| Compound | Space group | System | Functional | Remark | ε(+1/0) − Ev [eV] |
|---|---|---|---|---|---|
| F1 Nb1 O3 Pb1 | P2_1/c | W_Nb defect | ML-HSE06 | further charges may be stable | 3.32 |
| As4 Be1 Ca1 Hf2 | I-4 | V_As defect | ML-HSE06 | further charges may be stable | 0.91 |